Surrogate-model predictions

ML-r2SCAN+rVV10 gives Fm-3m ScSe(100) on F-43m ZnSe(100) (remark: this method failed a lab check: work of separation) a W_sep of 1.06 J/m^2. ML-r2SCAN+rVV10 gives a P63/mmc Cr2AlC(0001)/Fm-3m Co2MnSi(110) junction a W_sep of 5.15 J/m^2. ML-r2SCAN+rVV10 gives a Fm-3m NbC(100)/Pm-3m PrHg(110) junction a W_sep of 1.94 J/m^2. ML-r2SCAN+rVV10 gives R-3 Pd20Te7(01-12) on Cmmm BiTi8O7(010) a W_sep of 2.08 J/m^2. ML-r2SCAN+rVV10 predicts that Zr(0001)/OsO2(110) (rutile structure) (remark: this method has passed no lab check, and failed one on pairs that react) has a W_sep of 5.51 J/m^2. ML-r2SCAN+rVV10 gives a P4/nmm LaOCl(001)/Pa-3 RuSe2(100) junction a W_sep of 1.01 J/m^2. ML-r2SCAN+rVV10 predicts that a Pm-3m HfIr3(111)/P41212 SiO2(101) junction (remark: this method failed a lab check: work of separation) has a W_sep of 2.8 J/m^2. ML-r2SCAN+rVV10 predicts that a P6/mmm CoSn(10-10)/Fd-3m Si(111) junction (remark: this method failed a lab check: work of separation) has a W_sep of 2.65 J/m^2. ML-r2SCAN+rVV10 gives a Cmc21 MoP2(021)/P42/mmc PtS(110) junction (remark: this method failed a lab check: work of separation) a W_sep of 1.91 J/m^2. ML-r2SCAN+rVV10 predicts that Ce(111)/Al2O3(100) (β-gallia structure) (remark: this method failed a lab check: a work of adhesion's change between two substrates) has a W_sep of 1.03 J/m^2. ML-r2SCAN+rVV10 predicts that Fm-3m NaBr(100) on Amm2 BaTiO3(100) has a W_sep of 1.06 J/m^2. ML-r2SCAN+rVV10 gives a P4/mmm FePt(001)/P-6m2 NbN(10-12) junction a W_sep of 4.03 J/m^2. ML-r2SCAN+rVV10 predicts that a Pa-3 CuS2(100)/P4/nmm ZrS(001) junction has a W_sep of 0.81 J/m^2. ML-r2SCAN+rVV10 gives a Fddd TiSi2(111)/Immm CsO(010) junction (remark: this method failed a lab check: work of separation) a W_sep of 1.1 J/m^2. ML-r2SCAN+rVV10 gives a P-3m1 Ti2O(0001)/P63/mmc Zr2InN(0001) junction a W_sep of 4.11 J/m^2. ML-r2SCAN+rVV10 gives Pnma SrNbO3(100) on Pnma SrZrO3(001) (remark: this method failed a lab check: work of separation) a W_sep of 2.88 J/m^2. ML-r2SCAN+rVV10 predicts that Ce(111)/SrSnO3(001) (orthorhombic perovskite structure) (remark: this method failed a lab check: a work of adhesion's change between two substrates) has a W_sep of 3.66 J/m^2. ML-r2SCAN+rVV10 predicts that a Pnma Ir2Si(100)/Fm-3m CoSi2(110) junction has a W_sep of 4.42 J/m^2. ML-r2SCAN+rVV10 gives an I41/amd TiO2(101)/Pnma BaI2(001) junction a W_sep of 0.37 J/m^2. ML-r2SCAN+rVV10 predicts that Au(001)/Pt-ended PtCoO2(0001) (delafossite structure) (remark: this method has passed no lab check, and failed one on pairs that react) has a W_sep of 3.96 J/m^2. ML-r2SCAN+rVV10 gives a P6/mmm YCu5(11-21)/P-6m2 MoP(10-11) junction a W_sep of 3.41 J/m^2. ML-r2SCAN+rVV10 gives a Fm-3m SrF2(111)/C2/c CaGa4O7(110) junction a W_sep of 0.99 J/m^2. ML-r2SCAN+rVV10 gives P63/mcm Y5Si3(10-10) on Fd-3m LiGa(110) a W_sep of 1.86 J/m^2. ML-r2SCAN+rVV10 predicts that a Pmmn Cu3Al(021)/Ima2 Ca2Ga2O5(110) junction (remark: this method failed a lab check: work of separation) has a W_sep of 1.38 J/m^2.